Estimates for ideal, clean interfaces

{"compound": "orthorhombic V3B4(112)/hexagonal Ru(10-11)", "method": "ML-r2SCAN+rVV10", "work of separation [J/m^2]": 5.42}
{"compound": "Pm-3m PrMg(110) on Pnnm RuSb2(110)", "method": "ML-r2SCAN+rVV10", "remark": "this method failed a lab check: work of separation", "work of separation [J/m^2]": 2.02}
{"compound": "orthorhombic Ta3S2(010)/δ-Ni2Si(001)", "method": "ML-r2SCAN+rVV10", "work of separation [J/m^2]": 1.12}
{"compound": "α-W(110)/hexagonal WC(11-20)", "method": "ML-r2SCAN+rVV10", "work of separation [J/m^2]": 5.51}
{"compound": "P-6m2 WC(11-20) on P41212 SiO2(100)", "method": "ML-r2SCAN+rVV10", "remark": "this method failed a lab check: work of separation", "work of separation [J/m^2]": 2.86}
{"compound": "cubic AgCl(100)/cubic PrN(100)", "method": "ML-r2SCAN+rVV10", "work of separation [J/m^2]": 0.76}
{"compound": "P-3m1 Er2O2Se(0001) on I4/m Ga2Te5(121)", "method": "ML-r2SCAN+rVV10", "work of separation [J/m^2]": 0.52}
{"compound": "tetragonal Sn(110)/rhombohedral Ti5Al2C3(0001)", "method": "ML-r2SCAN+rVV10", "work of separation [J/m^2]": 3.28}
{"compound": "CrB-type NiB(111)/rhombohedral KSmS2(10-11)", "method": "ML-r2SCAN+rVV10", "remark": "this method failed a lab check: work of separation", "work of separation [J/m^2]": 0.77}
{"compound": "P63/mmc Ho(10-11) on C2/m NbAs2(20-1)", "method": "ML-r2SCAN+rVV10", "work of separation [J/m^2]": 3.29}
{"compound": "La(111)/TaN(10−10) (tungsten carbide structure) interface", "method": "ML-r2SCAN+rVV10", "remark": "this method has passed no lab check, and failed one on pairs that react", "work of separation [J/m^2]": 2.71}
{"compound": "monoclinic Pt3Si(110)/hexagonal YB2(10-11)", "method": "ML-r2SCAN+rVV10", "work of separation [J/m^2]": 3.53}